Surrogate-model predictions

bulk hexagonal BN, 1NN complex of the H interstitial with substitutional P on the B site by ML-HSE06 => binding energy with pair and constituents neutral 3.34 eV